ML estimates for possibly hypothetical materials (not first-principles results):

[ML-r2SCAN+rVV10] amorphous In27Se52Te21 (remark: a learned potential made the glass): Young's modulus = 26.6 GPa
[ML-r2SCAN+rVV10] a-Hf–Mg–Ta–O (27.1 at.% Hf, 4.5 at.% Mg, 2.7 at.% Ta and 65.6 at.% O) (remark: a learned potential made the glass): Young's modulus = 145 GPa
[ML-r2SCAN+rVV10] a-Ti–W–O (27.8 at.% Ti, 4.2 at.% W and 68.1 at.% O) (remark: a learned potential made the glass): Young's modulus = 103 GPa
[ML-r2SCAN+rVV10] a-Zn–Ge–In–O (33.9 at.% Zn, 7.7 at.% Ge, 3.6 at.% In and 54.8 at.% O) (remark: a learned potential made the glass): Young's modulus = 88 GPa
[ML-DFT-r2SCAN] amorphous Al36Nb6Ni54Ti4 (remark: a learned potential made the glass; the modulus is about 15% above a fully relaxed glass's): Young's modulus = 135 GPa
[ML-r2SCAN+rVV10] a-GaGeSbSe (atomic ratio Ga:Ge:Sb:Se = 56:5:25:14) (remark: a learned potential made the glass): Young's modulus = 56 GPa
[ML-r2SCAN+rVV10] amorphous Si45Sb25W23Al7 oxide (remark: a learned potential made the glass): Young's modulus = 51.7 GPa
[ML-r2SCAN+rVV10] amorphous Si93Mo7 oxide (remark: a learned potential made the glass): Young's modulus = 65 GPa
[ML-r2SCAN+rVV10] amorphous N67Sn33 oxynitride with 32% N (remark: a learned potential made the glass): Young's modulus = 52.4 GPa
[ML-DFT-r2SCAN] CaLaMg metallic glass (atomic ratio Ca:La:Mg = 65:26:9) (remark: a learned potential made the glass; the modulus is about 15% above a fully relaxed glass's): Young's modulus = 19.7 GPa
[ML-r2SCAN+rVV10] amorphous Sn71In23Si6 oxide (remark: a learned potential made the glass): Young's modulus = 120 GPa
[ML-r2SCAN+rVV10] a-Al–La–Hf–Si–O–N (20.6 at.% Al, 12.2 at.% La, 5.5 at.% Hf, 3.8 at.% Si, 38.9 at.% O and 19.1 at.% N) (remark: a learned potential made the glass): Young's modulus = 119 GPa